film of ErAu on Ga$_2$AsP(001) / ML-r²SCAN with HSE06 band edges (remark: this method failed a lab check; 4f levels left out) / electron injection barrier: 0.7 eV
Sc3RuC4 on 4H-SiC(000-1) / ML-r²SCAN with HSE06 band edges (remark: this method failed a lab check) / electron injection barrier: 1.1 eV
film of nickel monophosphide on AlGaN$_2$(000-1) / ML-r²SCAN with HSE06 band edges (remark: this method failed a lab check) / electron injection barrier: 1.3 eV
film of RhIn on silicon(111), with In segregated at the interface / ML-r²SCAN with HSE06 band edges (remark: this method failed a lab check) / electron injection barrier: 0.7 eV
film of rhenium monosilicide on 4H-SiC(0001) / ML-r²SCAN with HSE06 band edges (remark: this method failed a lab check) / electron injection barrier: 1.3 eV
PtSn4 on Ge(111) / ML-r²SCAN with HSE06 band edges (remark: this method failed a lab check) / electron injection barrier: 0.7 eV
HfW2 on GaN(000-1) / ML-r²SCAN with HSE06 band edges (remark: this method failed a lab check) / electron injection barrier: 0.5 eV
film of ScIn$_3$ on AlGaAs$_2$(001) / ML-r²SCAN with HSE06 band edges (remark: this method failed a lab check) / electron injection barrier: 0.6 eV
film of Ni$_5$Ga$_3$ on 4H-SiC(000-1) / ML-r²SCAN with HSE06 band edges (remark: this method failed a lab check) / electron injection barrier: 1.2 eV
film of HfRh$_3$ on germanium(110) / ML-r²SCAN with HSE06 band edges (remark: this method failed a lab check) / electron injection barrier: 0.6 eV
film of titanium silicon carbide on zinc oxide (0001) / ML-r²SCAN with HSE06 band edges (remark: this method failed a lab check) / electron injection barrier: -0.6 eV
VGe2 on ZnO(000-1) / ML-r²SCAN with HSE06 band edges (remark: this method failed a lab check) / electron injection barrier: 0.1 eV
film of tantalum carbide on gallium nitride (000-1) / ML-r²SCAN with HSE06 band edges (remark: this method failed a lab check) / electron injection barrier: 0.8 eV
film of ZrGa on InGaAs$_2$(001) / ML-r²SCAN with HSE06 band edges (remark: this method failed a lab check) / electron injection barrier: -0.1 eV
Ta2Si on ZnS(001) / ML-r²SCAN with HSE06 band edges (remark: this method failed a lab check) / electron injection barrier: 1.1 eV
film of TaRu on zinc selenide (110) / ML-r²SCAN with HSE06 band edges (remark: this method failed a lab check) / electron injection barrier: 0.7 eV
film of ZrRuSi on gallium nitride (000-1) / ML-r²SCAN with HSE06 band edges (remark: this method failed a lab check) / electron injection barrier: 1.1 eV
film of Ta$_5$B$_6$ on c-BN(110) / ML-r²SCAN with HSE06 band edges (remark: this method failed a lab check) / electron injection barrier: 3.1 eV
film of RuGa on InGaAs$_2$(110) / ML-r²SCAN with HSE06 band edges (remark: this method failed a lab check) / electron injection barrier: 0.0 eV
film of MoNi$_3$ on diamond(110) / ML-r²SCAN with HSE06 band edges (remark: this method failed a lab check) / electron injection barrier: 4.3 eV
Y3Si5 on ZnO(10-10) / ML-r²SCAN with HSE06 band edges (remark: this method failed a lab check) / electron injection barrier: -0.4 eV
film of indium on diamond(110) / ML-r²SCAN with HSE06 band edges (remark: this method failed a lab check) / electron injection barrier: 4.1 eV
TiSb2 on ZnSe(001) / ML-r²SCAN with HSE06 band edges (remark: this method failed a lab check) / electron injection barrier: 1.0 eV
film of trimolybdenum silicide on AlGaN$_2$(10-10) / ML-r²SCAN with HSE06 band edges (remark: this method failed a lab check) / electron injection barrier: 1.7 eV